Machine-learning estimates for materials that may not exist (not calculations)

[ML-r2SCAN+U] RbFe(TeO4)2 [P-3m1]: effective mass (holes) = 5.2 m0
[ML-r2SCAN+rVV10] amorphous Ge28Te40Se20S12 (remark: a learned potential made the glass): mass density (ρ) = 4.69 g/cc
[ML-r²SCAN] HfTaAg2Mo [P21/m]: predicted bandgap energy = 0.00 eV
[ML-HSE06 with spin–orbit coupling] junction between Ge and GaAs1−xSbx (x = 0.625), coherently strained to (001)-oriented AlSb (remark: this method failed a lab check): valence band offset of Ge with respect to GaAs0.375Sb0.625 = 0.29 eV
[ML-r2SCAN+D3] a-Se69Sb12Ga11As8 (remark: a learned potential made the glass): E_form = -0.19 eV/atom
[ML-r2SCAN+rVV10] Cmcm La3TaO7(100) on I4/m CsAgO(101) (remark: this method failed a lab check): work per unit area to separate the interface into two free surfaces = 1.03 J/m2
[ML-HSE06 with spin–orbit coupling] Al0.5Ga0.5As/AlAs0.9375P0.0625 on Si0.375Ge0.625(001) (remark: this method failed a lab check): conduction band offset of AlAs0.9375P0.0625 with respect to Al0.5Ga0.5As = -0.29 eV
[ML-DD-RSH-CAM] Sr2InAlSe5 [Cmc21], Sr-site Li (remark: further charges may be stable): (0/1-) level relative to the valence band maximum = 0.54 eV